Estimates from a network trained on simulations for known or invented materials

When the ZrRh$_3$/diamond(001) metal-semiconductor junction is calculated with ML-r²SCAN, the interface energy per unit area is 3.9 J/m².
We ran ML-r²SCAN on the ZrIr$_2$/Ga$_2$AsP(110) metal-semiconductor junction and found that its interface energy per unit area is 0.7 J/m².
When Sc on c-BN(001) is calculated with ML-r²SCAN, the interface energy per unit area is 0.2 J/m².
When Hf2Cu on Si(001) is calculated with ML-r²SCAN, the interface energy per unit area is -0.2 J/m².
When ZrNi2Si2 on CdTe(001) is calculated with ML-r²SCAN, the interface energy per unit area is 1.0 J/m².
When the YNi/Ge(111) metal-semiconductor junction is calculated with ML-r²SCAN, the interface energy per unit area is -1.2 J/m².
When ErAu2 on AlGaN2(000-1) is calculated with ML-r²SCAN, the interface energy per unit area is 1.3 J/m².
We ran ML-r²SCAN on the CaAg/Si(111) metal-semiconductor junction and found that its interface energy per unit area is 0.1 J/m².
We ran ML-r²SCAN on the AuCu/AlP(110) metal-semiconductor junction and found that its interface energy per unit area is 0.9 J/m².
When the C$_{49}$-TiSi$_2$/AlGaAs$_2$(110) metal-semiconductor junction is calculated with ML-r²SCAN, the interface energy per unit area is 1.1 J/m².
We ran ML-r²SCAN on the ScNi/AlGaN$_2$(000$\bar{1}$) metal-semiconductor junction and found that its interface energy per unit area is -0.5 J/m².
When the HfSi/ZnO(10$\bar{1}$0) metal-semiconductor junction is calculated with ML-r²SCAN, the interface energy per unit area is -1.1 J/m².
We ran ML-r²SCAN on the YH$_2$/AlGaN$_2$(0001) metal-semiconductor junction and found that its interface energy per unit area is 0.7 J/m².
When the YS/GaSb(110) metal-semiconductor junction is calculated with ML-r²SCAN, the interface energy per unit area is 0.4 J/m².
We ran ML-r²SCAN on the TaNi$_2$/Ge(110) metal-semiconductor junction and found that its interface energy per unit area is 0.8 J/m².
When Ta3Au on AlGaN2(000-1) is calculated with ML-r²SCAN, the interface energy per unit area is 0.6 J/m².